* ordered Ba0.5Sr0.5ZrO3 (I4mm, #107), (112) surface plane: ML-r2SCAN+U ionization energy 5.95 eV
* Ca4Mn2O7 (Cmce, #64), (010) surface plane: ML-r2SCAN+U+rVV10 ionization energy 3.72 eV
* Ba2SbI (R-3m, #166), (01-12) surface plane: ML-r2SCAN+D4 ionization energy 3.33 eV
* CaMnBeP2 (P-3m1, #164), (21-32) surface plane: ML-r²SCAN ionization energy 3.82 eV
* LiZnSiTe (R-3m, #166), (0001) surface plane: ML-r²SCAN ionization energy 3.28 eV
* Mg2HgF6 (P-31m, #162), (10-11) surface plane: ML-r²SCAN ionization energy 8.59 eV
* Cs3Ag3Bi2 (C2/m, #12), (100) surface plane: ML-r²SCAN ionization energy 2.32 eV
* BaC2Cr2O6F6 (R-3, #148), (0001) surface plane: ML-r2SCAN+rVV10 ionization energy 7.39 eV
* BaAl(HBO4)(BO4)·2H2O (P21, #4), (10-2) surface plane: ML-r2SCAN+rVV10 ionization energy 6.01 eV
* Ca2(CH2O2N)(BO3) (Ama2), (010) surface: ML-r²SCAN ionization energy 5.98 eV
* Li5ScTe4 (P21/c, #14), (010) surface plane: ML-r²SCAN ionization energy 5.24 eV
* RuTa2O7F (Cmmm, #65), (401) surface plane: ML-r²SCAN ionization energy 6.84 eV
* K3NdBr6 (P-1, #2), (100) surface plane: ML-r2SCAN+rVV10 (remark: 4f levels left out) ionization energy 6.63 eV
* SmHS (P63/mmc, #194), (10-11) surface plane: ML-r2SCAN+rVV10 (remark: 4f levels left out) ionization energy 5.42 eV
* ordered In0.25Ga0.75As (I-42m, #121), (104) surface plane: ML-r2SCAN+rVV10 ionization energy 5.15 eV
* La2BiCuS5 (Pnma, #62), (100) surface plane: ML-r2SCAN+D4 ionization energy 5.12 eV